Rough figures, taken from calculations and perturbed at random.

The approximate HSE prediction for the (0/+) thermodynamic transition level above the valence band edge of the vacancy–N complex (VLa–NO) in A-type La2O3 (remark: the host may rearrange around N_O–v_La(0)) is 2.50 eV.
Turning to S on O's site next to Zr on Si's site in alpha-quartz SiO2 (P3221) (remark: some electrons of S_O–Zr_Si(-2) may be the host's own), the approximate PBE0 (2−/−) thermodynamic transition level above the valence band edge amounts to 7.6 eV.
The value we adopt for the approximate HSE (0/+) thermodynamic transition level above the valence band edge of the Na–B complex (NaMg–BMg) in rocksalt MgO is about 0.79 eV.
Our approximate HSE estimate of the (0/+) thermodynamic transition level above the valence band edge for the Sb–Ga complex (SbSn–GaSn) in tetragonal rutile SnO2 is 0.6 eV.
